Machine-learning estimates, not calculations

ML-predicted HSE06 gives the Cr_Si-H_i complex in SiGe, ordered as zinc blende (the real alloy is random) a binding energy of the complex formed via Cr_Si(0) + H_i(+1) → Cr_Si–H_i(+1) of 0.52 eV.
surrogate HSE06 gives a complex of Sn in place of one Zr atom and a missing O atom in monoclinic ZrO2 a binding energy evaluated at the conduction band's bottom of 0.91 eV.